Throughout this document, values are a machine-learned model's estimates of what the named functional would produce, not calculations or measurements. Some random noise has been added.

Modelling copper(001) deposited over 0.88 ML of sulfur on silicon carbide (112̄0) (4H structure) (remark: this method failed its lab check) with ML-predicted r2SCAN+rVV10, one finds that the film-substrate work of separation (including relaxation, with the impurity remaining on the surface where it is more stable) is about 1.95 J/m².
Going by ML-predicted r2SCAN+rVV10, the separation energy per unit area (after relaxation, impurity kept on the side that minimizes the energy) for cobalt(0001) deposited over oxygen impurities at 7.6e14 cm⁻² on titanium carbide (110) (rock salt type) (remark: this method has passed no lab check, and failed one on pairs that react) should be 2.1 J/m².
The entry for the platinum(001)/tungsten trioxide (010) (monoclinic tungsten trioxide type) boundary decorated with 1.3e15 titanium atoms per square centimetre (remark: this method failed a lab check: a work of adhesion's change between two substrates) records the ML-predicted r2SCAN+rVV10 relaxed work of adhesion as about 3.8 J/m².
The value we adopt for the ML-predicted r2SCAN+rVV10 relaxed work of separation (cost per unit area of detaching the film, with the impurity on the more favourable face) of niobium(110) on divanadium carbide (111) (ζ-Fe2N type) with sulfur at 0.58 monolayer coverage between them (remark: this method has passed no lab check, and failed one on pairs that react) is 2.2 J/m².
As for the titanium aluminide (101)/Hf-terminated strontium hafnate (101) (orthorhombic perovskite type) boundary decorated with hydrogen at a dose of 1.3e15 cm^-2 (remark: this method failed a lab check: a work of adhesion's change between two substrates), the work of separation after relaxation with ML-predicted r2SCAN+rVV10 comes out at 0.8 J/m².
For the interface between chromium(110) and tantalum hemicarbide (011̄1) (anti-CdI2 type) containing 9.2e14 atoms/cm² of sulfur (remark: this method has passed no lab check, and failed one on pairs that react), the impurity-modified work of separation expected from ML-predicted r2SCAN+rVV10 is about 1.5 J/m².
For the work of separation (relaxed, with the impurity staying on whichever surface gives the lower energy) for the tin(100)/V-terminated SrVO₃(001) (cubic perovskite type) interface after the addition of fluorine impurities at 5.5e14 cm⁻² (remark: this method has passed no lab check, and failed one on pairs that react), the ML-predicted r2SCAN+rVV10 value is 0.79 J/m².
The ML-predicted r2SCAN+rVV10 data give the relaxed work of separation for indium(101) deposited over 0.80 ML of boron on tantalum pentoxide (111) (B-type pentoxide type) (remark: this method failed a lab check: a work of adhesion's change between two substrates) as 0.9 J/m².
According to ML-predicted r2SCAN, the relaxed separation work for the copper(111)/alumina(0001) (corundum structure) stack with hydrogen at a coverage of 1/2 ML between the layers (remark: not checked against measurements) equals 0.6 J/m².
Property: relaxed separation energy per unit area; system: the sodium(110)/Ru-terminated ruthenium monosilicide (111) (caesium chloride type) stack with chlorine at a coverage of 1.33 ML between the layers (remark: this method has passed no lab check, and failed one on pairs that react); ML-predicted r2SCAN+rVV10 value: 0.8 J/m².
For CuAu(101) deposited over a sheet density of 8.8e14 hydrogen atoms per cm² on titanium disilicide (010) (C49 structure) (remark: this method has passed no lab check, and failed one on pairs that react), the relaxed separation work at the ML-predicted r2SCAN+rVV10 level of theory is about 1.71 J/m².
In the ML-predicted r2SCAN+rVV10 description of iridium(111)/indium oxide (0001) (corundum structure) with 14.0 atoms of sulfur per square nanometre between film and substrate (remark: this method failed a lab check: a work of adhesion's change between two substrates), the relaxed adhesion energy (work per area to split the interface, minimized over which surface keeps the impurity) is 0.6 J/m².
The entry for the interface between palladium(001) and silicon nitride (0001) (β-silicon nitride structure) containing an amount of titanium equivalent to 1/3 ML (remark: this method failed its lab check) records the ML-predicted r2SCAN+rVV10 work of adhesion (energy per area to part the interface into relaxed surfaces, leaving the impurity where the energy is lower) as 2.6 J/m².
If you need the interfacial work of separation for an overlayer of chromium(110) on C-terminated tungsten carbide (0001) (tungsten carbide type) with an amount of chlorine equivalent to 0.83 ML at the buried interface (remark: this method has passed no lab check, and failed one on pairs that react), ML-predicted r2SCAN+rVV10 gives about 1.29 J/m².
Within the ML-predicted r2SCAN+rVV10 approximation, the work of separation after relaxation for the interface between thallium(0001) and tantalum disilicide (101̄1) (C40 type) containing 0.43 ML of manganese (remark: this method has passed no lab check, and failed one on pairs that react) takes the value about 1.58 J/m².
